Machine-learning estimates, not calculations

formula & space group & system & theory & remark & result \\
\hline
monoclinic HfO2 & P21/c & Zr on Hf's site next to interstitial vanadium (V, which isn't a vacancy) & ML-HSE06 & shallow levels aren't counted & trap level Et − Ev (−/2−) 5.45 eV \\
bulk 2H-MoS2 & - & nearest-neighbour configuration of substitutional Ca on the Mo site and substitutional Be on the Mo site & ML-estimated HSE06 & shallow levels aren't counted & 0/-1 thermodynamic level (from VBM) 0.32 eV \\
wurtzite GaN & P63mc & Mn_Ga-C_i complex & ML-predicted HSE06 & shallow levels aren't counted & ε(0/-1) − E_V 2.55 eV \\
rock-salt MgO & - & vacancy left by a missing O atom and a single F atom replacing O on neighbouring sites & surrogate HSE06 & shallow levels aren't counted & thermodynamic +3/+2 level above the valence band 2.22 eV \\
HfSiO4 & I41/amd & complex of a single Fe atom replacing Hf and W occupying one Hf site at nearest-neighbour separation & estimated HSE06 & shallow levels aren't counted & -2/-3 ionization level above the VBM 6.16 eV \\
rhombohedral LaAlO3 & R-3c & lithium in place of one aluminum atom next to interstitial nickel & surrogate HSE06 & shallow levels aren't counted & thermodynamic -1/-2 level above the valence band 4.01 eV \\
beta-Si3N4 & P63/m & phosphorus at a nitrogen site paired with a Ti_Si substitution & ML-HSE06 & shallow levels aren't counted & ε(+3/+2) referenced to the valence band edge 0.57 eV \\
HfZrO4 & Pc & substitutional Mn on the Zr site and a vacant O site on neighbouring sites, an ordered alloy & ML-estimated HSE06 & shallow levels aren't counted & energy of the +3/+2 transition above the valence band top 0.85 eV \\